# Approximate values from a learned model for materials that may not exist (not simulated directly)

Calculations on Cu(111) on LaScO3(100) (orthorhombic perovskite structure) with ML-r2SCAN+rVV10 (remark: this method failed a lab check) yield an interfacial cleavage energy of 1.18 J m⁻². Calculations on Ba2CoCrO6 (Fm-3m) (at 300 K) with ML-r2SCAN+U yield a phonon thermal conductivity of the isotopically pure crystal of 5.1 W/m·K. Calculations on AuSn on Si(111) with ML-DFT (r2SCAN) yield an interfacial energy σ of 0.60 J m⁻². With ML-r2SCAN+U, we obtain for orthorhombic NiNb₂O₆ (No. 60) a predicted VBM–CBM gap of 3.29 eV. Calculations on the (100) surface plane of tetragonal Cu₅AgSi (No. 123) with ML-DFT (r2SCAN) yield a work function of 4.42 eV. With ML-DFT (r2SCAN), we obtain for the (100) surface plane of cubic GaO₂ (No. 205) (from the bulk band edges) a valence band maximum below the vacuum level of 6.84 eV. With ML-hybrid DFT (HSE06), we obtain for monoclinic CuLaZnAlS₄ (No. 4) a predicted VBM–CBM gap of 1.06 eV. With an ML model of a dielectric-dependent hybrid+SOC, we obtain for the junction between β-(AlₓGa₁₋ₓ)₂O₃ (x = 0.375) and β-Al₀.₂₅In₀.₅Ga₁.₂₅O₃, coherently strained to (2̄01)-oriented β-Ga₂O₃ (remark: this method failed a lab check) a conduction band lineup (second layer measured from the first layer) of -0.64 eV. Calculations on orthorhombic SrIrSn₂ (No. 63) with ML-DFT (r2SCAN) yield a predicted VBM–CBM gap of 0.00 eV. Calculations on orthorhombic NbO₂Cl (No. 62) with ML-r2SCAN and r2SCAN+rVV10 yield an ε_s of 16.5. With ML-DFT (r2SCAN), we obtain for Va_N× in monoclinic CaY₂₀Nb₆N₂₇ (No. 12) (μ_N at the N-rich limit) a defect formation enthalpy ΔH_f of 3.09 eV. With ML-r2SCAN with HSE06 band edges, we obtain for Mg_Ga in tetragonal CuGa₂AsS₂ (No. 119) (remark: further charges may be stable) an acceptor ionization energy (0/-) of 0.06 eV. With ML-r2SCAN with HSE06 band edges, we obtain for an AuCu contact on c-BN (110) (remark: this method failed a lab check) an n-type Schottky barrier of 2.52 eV. Calculations on oxygen vacancy (Va_O) diffusion in triclinic Ba₆U₃Ti₂Cu₅Pt₄O₃₂ (No. 2) (ion charge: -2, path: the easiest) with ML-r2SCAN+U on a learned potential's paths yield a diffusion energy barrier of 1.03 eV. With ML-DFT (r2SCAN), we obtain for MgTaIrPt (I-4m2) a shear modulus of 96 GPa. With ML-RPBE, we obtain for the (100) surface plane of tetragonal Mg₂Ga₅ZnB₂ (No. 127) an oxygen adsorption energy calculated with the RPBE functional of -0.99 eV. With ML-DFT (r2SCAN), we obtain for amorphous Zr65Sb35 oxide (remark: a learned potential made the glass) a DC dielectric constant of 19.1. With ML-DFT (r2SCAN), we obtain for Nb14AlIr (Cmmm) an unscreened plasma frequency of 4.75 eV. With ML-DFT (r2SCAN), we obtain for Va_Cr× in tetragonal TiCrAl₆ (No. 123) (μ_Cr at the Cr-rich limit) a defect formation enthalpy ΔH_f of 1.25 eV. Calculations on the junction between In₀.₆₂₅Ga₀.₃₇₅As₀.₈₇₅Sb₀.₁₂₅ and In₀.₂₅Al₀.₃₇₅Ga₀.₃₇₅As, coherently strained to (110)-oriented InP with ML-HSE06+SOC (remark: this method failed a lab check) yield a valence band lineup (first layer measured from the second layer) of 0.36 eV. Calculations on orthorhombic Sr₃CaS₄ (No. 65) with ML-GW (G₀W₀@HSE06) yield a predicted VBM–CBM gap of 4.57 eV. With ML-r2SCAN+U+rVV10, we obtain for cubic Zn₂NiCl₆O₂₄ (No. 199) a formation energy from the elements of -0.40 eV atom⁻¹. Calculations on the (201) surface plane of orthorhombic LaS₂ (No. 62) with ML-DFT (r2SCAN) yield a valence band maximum below the vacuum level of 4.70 eV. With ML-hybrid DFT (HSE06), we obtain for the (110) surface plane of tetragonal AgAlS₂ (No. 122) (from the bulk band edges) a valence band maximum below the vacuum level of 6.86 eV.